| Crystal | Symmetry | Functional | Intensity of the strongest infrared line [km/mol] |
|---|---|---|---|
| Sr4Sn3O10 (strontium tin oxide) | Cmce | ML-r2SCAN | 1349 |